Machine-learning estimates, not calculations

Within ML-predicted HSE06, a Cr_i interstitial beside a Mg_Sn substitution in rutile SnO2 [P42/mnm] is found to have a neutral-state association energy of 5.66 eV. The 1NN complex of a single C atom replacing O with Te substituting for O in Hf0.5Zr0.5O2 in hafnia's polar orthorhombic form, with Hf and Zr in alternate (001) planes was studied in estimated HSE06, where its complex binding energy with E_F at the conduction band's bottom equals -0.03 eV.